Learned estimates of DFT results for materials that may not exist.

HfAs5Zr6 (Immm) / ML-r²SCAN / reflectance at the dip: 38 %